# Estimates from a network trained on simulations for known or invented materials (not simulated directly)

At the ML-PBE0 level, Al incorporated on the Mg sublattice in magnesium oxide (MgO) (Fm-3m, No. 225) (remark: further charges may be stable) shows a trap level E_t − E_v (0/−) of 7.24 eV.

According to ML-HSE06 hybrid DFT, C on N's site in Ca3Al2N4 (C2/c) (remark: further charges may be stable) has a trap level E_t − E_v (0/−) of 1.42 eV.

According to ML-r2SCAN with HSE06 band edges, C incorporated on the P sublattice in CaGa2P2 (R-3m, No. 166) (remark: further charges may be stable) has a trap level E_t − E_v (0/−) of 0.00 eV.

At the ML-DD-RSH-CAM level, Mg incorporated on the In sublattice in indium arsenide (InAs) (P63mc, No. 186) (remark: further charges may be stable) shows a trap level E_t − E_v (0/−) of 0.01 eV.

At the ML-HSE06 hybrid DFT level, a Se monovacancy in Se4SrY2 (Fddd, No. 70) (remark: further charges may be stable) shows a trap level E_t − E_v (0/−) of 2.72 eV.

According to ML-DD-RSH-CAM, Cl incorporated on the S sublattice in Au2K2S4Sn (P-1, No. 2) (remark: further charges may be stable) has a trap level E_t − E_v (0/−) of 2.32 eV.

According to ML-HSE06 hybrid DFT, S on Al's site in CuAlS2 (P-4m2) (remark: further charges may be stable) has a trap level E_t − E_v (0/−) of 0.86 eV.

According to ML-r2SCAN+rVV10 with HSE06 band edges, a Ga monovacancy in Dy3FeGaS7 (P21, No. 4) (remark: further charges may be stable; 4f levels left out) has a trap level E_t − E_v (0/−) of 0.79 eV.

According to ML-r2SCAN+rVV10 with HSE06 band edges, C incorporated on the Bi sublattice in BaBiFMn (P4/nmm, No. 129) (remark: further charges may be stable) has a trap level E_t − E_v (0/−) of 0.58 eV.

According to ML-r2SCAN with HSE06 band edges, Li incorporated on the Mg sublattice in CaGe2MgO6 (C2/c, No. 15) (remark: further charges may be stable) has a trap level E_t − E_v (0/−) of 1.46 eV.

According to ML-DD-RSH-CAM, Li on Ca's site in CaB4O7 (Pmn21) (remark: further charges may be stable) has a trap level E_t − E_v (0/−) of 2.27 eV.

At the ML-HSE06 hybrid DFT level, O incorporated on the F sublattice in CH10AlFN2S6P2 (Cmcm, No. 63) (remark: further charges may be stable) shows a trap level E_t − E_v (0/−) of 1.38 eV.

At the ML-HSE06 hybrid DFT level, Al incorporated on the Ge sublattice in GeO8Si3 (P3221, No. 154) (remark: further charges may be stable) shows a trap level E_t − E_v (0/−) of 1.42 eV.

According to ML-r2SCAN with HSE06 band edges, N incorporated on the O sublattice in O3Sr (Aea2, No. 41) (remark: further charges may be stable) has a trap level E_t − E_v (0/−) of 3.15 eV.

According to ML-HSE06 hybrid DFT, N on O's site in LiCuO (I4/mmm) (remark: further charges may be stable) has a trap level E_t − E_v (0/−) of 0.88 eV.

According to ML-DD-RSH-CAM, interstitial F in RbBaF3 (Pnma) (remark: further charges may be stable) has a trap level E_t − E_v (0/−) of 4.13 eV.